Estimates, from a fitted model

For each compound: ML-estimated band-gap energy [electron volts]; ML-estimated heat conductivity [W/(m K)]; ML-estimated bulk modulus B [GPa]
Al₃.₆B₂.₄As is 1.49 16.7 112
BaLiRhF₆ is 3.21 1.52 48.6
ScCuOS is 2.53 2.73 107
LiMn₃BO₈ is 1.70 3.92 106
Ta₂CuO₆ is 2.59 4.89 197
CsLiCl₂ is 8.18 0.77 19.3
K₂Zr(PO₄)₂ is 5.84 2.17 50
Y₀.₈₂VBi₀.₁₈O₄ is 3.14 4.26 130
Zn₀.₄₁Hg₀.₅₉Se is 0.68 0.92 56
EuHgGeS₄ is 2.35 1.06 41.4
orthorhombic AgAlSnS₄ (#74) is 1.80 1.03 69
Al₀.₂₆Ga₀.₇₄Sb is 0.98 13.8 56
MnIr0.1Ru0.9O4 is 0.48 7.9 217
BaCu₂Ge₀.₂₆Sn₀.₇₄Se₄ is 1.60 0.71 44.4
CeBrO is 3.09 2.46 53
Sn₀.₂Ge₀.₈S₂ is 3.14 2.55 20.5